Q: What does ML-DFT-r2SCAN give for Mg7Zr7Zn10Ga7Fe in Pmmm?
A: The log moment slope with log volume is 1.52.

Task: estimate the ML-DFT-r2SCAN result for NbAlMo9P3O22 in C222.
Answer: log moment slope with log volume 0.38

Q: What does ML-DFT-r2SCAN give for TeMnCo2Sb2 in Pmn21?
A: The log moment slope with log volume is 0.85.

Q: What does ML-DFT-r2SCAN give for CaTi4Mn5 in P4/mmm, No. 123?
A: The log moment slope with log volume is 1.21.

Task: estimate the ML-r2SCAN+U result for CeNi3Mn4O12 in Im-3, No. 204.
Answer: log moment slope with log volume 0.62

Q: What does ML-r2SCAN+U give for Sr2CrO5 in P312, No. 149?
A: The log moment slope with log volume is 0.14.

Task: estimate the ML-DFT-r2SCAN result for CeCdTl in P63/mmc, No. 194.
Answer: log moment slope with log volume 0.06

Task: estimate the ML-DFT-r2SCAN result for LiCa2Fe4As4F2 in I4/mmm, No. 139.
Answer: log moment slope with log volume 0.50

Task: estimate the ML-DFT-r2SCAN result for Cu3(RuO3)I3 in Pm, No. 6.
Answer: log moment slope with log volume 0.44

Q: What does ML-DFT-r2SCAN give for IrNiP in Pnma, No. 62?
A: The log moment slope with log volume is 5.02.

Task: estimate the ML-DFT-r2SCAN result for FePd5Ir2 in I4/mmm, No. 139.
Answer: log moment slope with log volume 0.45

Q: What does ML-r2SCAN+rVV10 give for C16H20CoN14S2 in P-1, No. 2?
A: The log moment slope with log volume is -0.01.

Task: estimate the ML-DFT-r2SCAN result for Y2Ca6Ru in Fm-3m, No. 225.
Answer: log moment slope with log volume 0.12

Task: estimate the ML-DFT-r2SCAN result for La2BiIrO8 in Cmmm, No. 65.
Answer: log moment slope with log volume 0.26

Q: What does ML-DFT-r2SCAN give for Zr3Co in Cmcm, No. 63?
A: The log moment slope with log volume is 4.30.